Surrogate-model predictions

| formula | symmetry | case | theory | remark | result |
|---|---|---|---|---|---|
| alpha-aluminum(III) oxide | - | Vac(Al)–As(Al) complex | ML-HSE06 | shallow levels aren't counted | (+2/+1) double donor level below the conduction band 7.32 eV |
| monoclinic HfO2 | P21/c | Cd on Hf's site next to F on O's site | surrogate HSE06 | - | E_bind ((Cd(Hf)–F(O))^{+1} from Cd(Hf)^{0} + F(O)^{+1}, energy released on pairing) 0.45 eV |